Machine-learning estimates, not calculations

orthorhombic Cu2ZnSiS4(010) on a rhombohedral RbDyS2(0001) substrate | ML-r²SCAN+rVV10 | work of separation 0.2 J/m²